Al2Se5 (2L) was studied in ML-r²SCAN+rVV10 (remark: this method failed a lab check), where its work of adhesion (W_ad) equals 0.269 J/m².

Al4InS7 in Pmn2_1, No. 31 was studied in ML-r²SCAN+rVV10, where its bulk modulus B_0 equals 26.9 GPa.

Within ML-r²SCAN+rVV10 with HSE06 band edges, a tetragonal MoSi2(001)/AuSF(10-10) [P6_3/mmc] stack (remark: this method failed a lab check) is found to have an electron injection barrier of 0.65 eV.

amorphous SiO2/HfO2 with a mixed-oxide dipole layer (50% Y, 50% Zr) was studied in ML-DFT (r2SCAN) (remark: a learned potential made the glass; this method failed a lab check; the HfO2 is largely crystalline), where its ΔVt equals -0.230 V.

the β-(Al0.125Ga0.875)2O3/β-Al0.5In0.5GaO3 heterojunction (substrate: β-Al0.5In0.25Ga1.25O3(010)) was studied in an ML model of a dielectric-dependent hybrid + SOC (remark: this method failed a lab check), where its CBM of β-Al0.5In0.5GaO3 relative to β-Al0.25Ga1.75O3 equals -0.32 eV.

Within ML-r²SCAN, quasi-harmonic to first order, ZnIrGe in P4/nmm, No. 129 is found to have an α_V/3 at 300 K (r2SCAN) of 11.7 ×10⁻⁶ K⁻¹.

amorphous antimony-carbon-nitrogen-hydrogen (59 at.% Sb, 8 at.% C, 22 at.% N and 11 at.% H, 2.537 g/cc) was studied in ML-r²SCAN+rVV10 (remark: a learned potential made the glass), where its formation energy E_f equals 0.15 eV/atom.

Within ML-DFT (r2SCAN), a dilute Ge impurity in iridium in Fm-3m, No. 225 is found to have an E_sol relative to the pure solute element of 0.46 eV.

Within ML-r²SCAN+rVV10, MgSnSb2 in P21/c is found to have an estimated E_g of 0.27 eV.

Pb3SnZr2BaS9 in P2_1/m, No. 11 was studied in ML-r²SCAN+rVV10, where its effective mass of electrons equals 0.79 m₀.

Within ML-r²SCAN+rVV10 with HSE06 band edges, a cubic PrCd(100)/tetragonal AgGaTe2(101) stack (remark: this method failed a lab check; 4f levels left out) is found to have an electron injection barrier of 0.28 eV.

InAlI3 in I41/a was studied in ML-hybrid DFT (HSE06), where its estimated E_g equals 3.12 eV.

La4SnBiOTa in Pmn21 was studied in ML-DFT (r2SCAN), where its bulk modulus B_0 equals 62 GPa.

Within ML-r²SCAN+rVV10, the cadmium–magnesium anti-site defect pair in Cd3Mg8CaS12 in P1, No. 1 (charge: 0) is found to have a site-exchange energy for two neighboring atoms of -0.15 eV.

Fe6TaP4 in P-6m2, No. 187 was studied in ML-DFT (PBEsol), where its electron-phonon resistivity at 300 K equals 130 μΩ·cm.

Within ML-HSE06 + SOC, the InAsSb (Sb content 12.5%)/In0.0625Al0.9375P0.0625Sb0.9375 heterojunction (substrate: InAs(001)) (remark: this method failed a lab check) is found to have a CBM of In0.0625Al0.9375P0.0625Sb0.9375 relative to InAs0.875Sb0.125 of 1.34 eV.

Within ML-RPBE, the (102) surface of HfTaO4 in P-1 is found to have an adsorption energy of atomic nitrogen at the GGA-RPBE level of -1.08 eV.

Within ML-HSE06 + SOC, Zn0.75Cd0.25Se0.25Te0.75/In0.3125Ga0.6875P0.125Sb0.875 on InAs(001) (remark: this method failed a lab check) is found to have a CBM of In0.3125Ga0.6875P0.125Sb0.875 relative to Zn0.75Cd0.25Se0.25Te0.75 of -0.35 eV.

Within ML-DFT (r2SCAN), the SnRb6GeBr4O3 (101) surface in P-1, No. 2 is found to have an IP of 3.83 eV.

Within ML-DFT (r2SCAN), the C49-TiSi2/AlN(000-1) interface is found to have an interface energy of 2.11 J/m².

Within ML-DFT (r2SCAN), Li8Cr4Cd5Rh15 in Cm is found to have a bulk modulus B_0 of 126 GPa.

Within ML-r²SCAN with HSE06 band edges, Ag on Zn's site in AgZn2GaS4 in I-42m (in the growth that favours it most) (remark: further charges may be stable) is found to have a defect formation energy at mid-gap of 0.05 eV.

Within ML-r²SCAN+rVV10, amorphous Ge24Se51Te25 (remark: a learned potential made the glass) is found to have a formation energy E_f of -0.10 eV/atom.

amorphous germanium-arsenic (78 at.% Ge and 22 at.% As) was studied in ML-r²SCAN+D3 (remark: a learned potential made the glass), where its energy of formation equals -0.08 eV/atom.